All results below come from a machine-learned surrogate that estimates what the named method would give; none is a calculation or measurement. Some random noise has been added.

If surrogate r2SCAN is used for a single Al interstitial at the interface between LaGe and Si(111) (remark: an idealized interface), the resulting best-site segregation energy is -2.8 eV.
The surrogate r2SCAN data give the segregation energy (dopant energy at the best interface site minus that inside the semiconductor) for a single C atom replacing Ge at the interface of Ge(111) with an overlayer of ScPd3 (remark: an idealized interface) as 0.2 eV.
With surrogate r2SCAN, the segregation energy per dopant atom for Lu3Si5 (AlB2 type with ordered vacancies) on Ge(111) with Sb occupying one Ge site at the interface (remark: an idealized interface) is -1.2 eV.
If surrogate r2SCAN is used for substitutional Se at the junction of Al and Si(111) (remark: an idealized interface), the resulting segregation energy per atom (most stable interface position minus a position inside the semiconductor) is -1.6 eV.
Applied to the Ag/Ge(001) heterointerface hosting an interstitial Au atom (remark: an idealized interface), surrogate r2SCAN gives the segregation energy as -1.66 eV.
In the case of the VIr (relaxed from COD 2310206)/Si(111) interface with an extra Al atom between lattice sites (remark: an idealized interface), the bulk-to-interface segregation energy from surrogate r2SCAN is about -2.4 eV.
The surrogate r2SCAN result for the best-site segregation energy of one Cr atom in an interstitial position at the amorphous In0.9P0.1O1.6/Si(001) interface (remark: an idealized interface; a learned potential made the glass) is 0.1 eV.
Checked the surrogate r2SCAN interfacial segregation energy for an interstitial Na atom at the plane of contact between amorphous Sc0.9Al0.1O1.5 and Si(001) (remark: an idealized interface; a learned potential made the glass) and got about -4.1 eV.
Going by surrogate r2SCAN, the segregation energy (dopant energy at the best interface site minus that inside the semiconductor) for an extra vanadium atom between lattice sites at the ErS/Si(111) interface (remark: an idealized interface) should be about -1.9 eV.
For Sn on the Ge sublattice at the buried interface of NbSi2-covered Ge(110) (remark: an idealized interface), surrogate r2SCAN gives the segregation energy (best interface site versus semiconductor bulk, negative values favour pile-up) as about -0.5 eV.
This section concerns substitutional Bi on the Ge site at the boundary between Ge(111) and a film of Nb (remark: an idealized interface), whose interfacial segregation energy in surrogate r2SCAN is -2.0 eV.
This section concerns the Ni interstitial at an interface site in the Be/Ge(110) stack (remark: an idealized interface), whose segregation energy per dopant atom in surrogate r2SCAN is about -1.9 eV.
What does surrogate r2SCAN give for the dopant segregation energy (positive if the dopant prefers the semiconductor interior to every interface site) of Bi occupying one Si site at the plane of contact between NbAl3 (D022) and Si(001) (remark: an idealized interface)? about -0.75 eV.
This section concerns Bi substituting for Si at the interface of Na (bcc) on SiGe(110) (remark: an idealized interface), whose interface segregation energy in surrogate r2SCAN is -1.7 eV.
